Estimates for ideal, clean interfaces

Formula; Functional; Remark; Result
Pa (101) on a Li (110) substrate; ML-estimated r2SCAN+rVV10; -; work per unit area to separate the interface into two free surfaces 2.1 J m⁻²
CuAu(101) on C(001) (diamond structure); ML-estimated r2SCAN+rVV10; this method failed its lab check; reversible work per unit area to separate the interface into two free surfaces 2.4 J m⁻²
Nb (100) on a K₂S₃ (010) substrate; ML-estimated r2SCAN+rVV10; this method failed a lab check: work of separation; work per unit area to separate the interface into two free surfaces 3.7 J m⁻²
PtSi (100) on a NdCd (110) substrate; ML-estimated r2SCAN+rVV10; -; work per unit area to separate the interface into two free surfaces 2.8 J m⁻²
SrPd₂ (110) on an ErMg (100) substrate; ML-estimated r2SCAN+rVV10; -; work per unit area to separate the interface into two free surfaces 3 J m⁻²
ScPt₃ (100) on a Zr (0001) substrate; ML-estimated r2SCAN+rVV10; -; work per unit area to separate the interface into two free surfaces 5.6 J m⁻²
Pd(111) on Mg-ended KMgF3(001) (cubic perovskite structure); ML-estimated r2SCAN+rVV10; this method failed a lab check: a work of adhesion's change between two substrates; reversible work per unit area to separate the interface into two free surfaces 0.6 J m⁻²
Si (111) on a MgAl₂Se₄ (0001) substrate; ML-estimated r2SCAN+rVV10; -; work per unit area to separate the interface into two free surfaces 0.4 J m⁻²
Pd₄S (001) on a Ni (111) substrate; ML-estimated r2SCAN+rVV10; -; work per unit area to separate the interface into two free surfaces 3.3 J m⁻²
hexagonal YSi₂ (11-20) on a K₂PdCl₄ (100) substrate; ML-estimated r2SCAN+rVV10; this method failed a lab check: work of separation; work per unit area to separate the interface into two free surfaces 0.4 J m⁻²
ZrC (100) on a polar orthorhombic ZrO₂ (100) substrate; ML-estimated r2SCAN+rVV10; this method failed a lab check: work of separation; work per unit area to separate the interface into two free surfaces 1.9 J m⁻²
Cu₃Sn (001) on a V (100) substrate; ML-estimated r2SCAN+rVV10; -; work per unit area to separate the interface into two free surfaces 3.2 J m⁻²
MoGe₂ (001) on a BaF₂ (110) substrate; ML-estimated r2SCAN+rVV10; this method failed a lab check: work of separation; work per unit area to separate the interface into two free surfaces 0.7 J m⁻²
Ir (100) on a HfGe₂ (010) substrate; ML-estimated r2SCAN+rVV10; -; work per unit area to separate the interface into two free surfaces 5.3 J m⁻²
Ti₂O₃ (01-12) on a Ca₂Sn (001) substrate; ML-estimated r2SCAN+rVV10; this method failed a lab check: work of separation; work per unit area to separate the interface into two free surfaces 1.4 J m⁻²
YMg (110) on a ThOTe (001) substrate; ML-estimated r2SCAN+rVV10; this method failed a lab check: work of separation; work per unit area to separate the interface into two free surfaces 1.1 J m⁻²
SrNbO₃ (100) on a Li (110) substrate; ML-estimated r2SCAN+rVV10; -; work per unit area to separate the interface into two free surfaces 1 J m⁻²
Fe₂B (211) on a Pt (111) substrate; ML-estimated r2SCAN+rVV10; -; work per unit area to separate the interface into two free surfaces 4.7 J m⁻²
KErTe₂ (10-11) on a BaMg₂P₂ (10-11) substrate; ML-estimated r2SCAN+rVV10; -; work per unit area to separate the interface into two free surfaces 0.6 J m⁻²
Im-3m Na(110) on Cmcm FeAl6(100); ML-estimated r2SCAN+rVV10; -; work per unit area to separate the interface into two free surfaces 1 J m⁻²
Pnnm PtGe2(101) on I41/amd ZrSiO4(100); ML-estimated r2SCAN+rVV10; this method failed a lab check: work of separation; work per unit area to separate the interface into two free surfaces 0.8 J m⁻²
Ga (111) on a TiC (100) substrate; ML-estimated r2SCAN+rVV10; -; work per unit area to separate the interface into two free surfaces 2 J m⁻²
YCu₅ (0001) on a V (100) substrate; ML-estimated r2SCAN+rVV10; -; work per unit area to separate the interface into two free surfaces 3.5 J m⁻²
tetragonal GeO₂ (100) on a TiO₂ (110) (P4₂/mnm) substrate; ML-estimated r2SCAN+rVV10; -; work per unit area to separate the interface into two free surfaces 0.4 J m⁻²